These calculated values have been blurred a little, so none is exact

Within approximate DFT (r2SCAN), In migration by the vacancy mechanism in MgO (Fm-3m) (rock-salt, on Mg's site, paired with a vacancy of Mg, charge -1) is found to have a migration barrier (in all three dimensions) of 2.24 eV.

Within approximate hybrid DFT (HSE06), the hafnium–silicon complex (Hf(Zr)–Si(Zr)) in monoclinic ZrO2 (P21/c) is found to have a binding energy (positive if they attract) (Fermi level at mid-gap) of 0.05 eV.